{"formula": "monoclinic K3ZrRb2Te6", "sg": "C2/m, monoclinic", "xc": "ML-r2SCAN+rVV10", "N(EF) [per eV per atom]": 0.34}
{"formula": "CsNaCuAs", "sg": "P21/m", "case": "(100) surface, from the bulk band edges", "xc": "ML-r2SCAN+rVV10", "electron affinity [eV]": 0.9}
{"formula": "monoclinic Ca4MnCo3AgPd", "sg": "P21/m, monoclinic", "xc": "ML-r2SCAN meta-GGA", "density of states at the Fermi level with spin-orbit coupling [per eV per atom]": 0.51}
{"formula": "NaLi2LaBi2", "sg": "P-3m1", "case": "interstitial H", "xc": "ML-r2SCAN+rVV10, against HSE06's band edges", "deepest defect energy level (above the VBM or below the CBM, whichever is closer) [eV]": 0.12}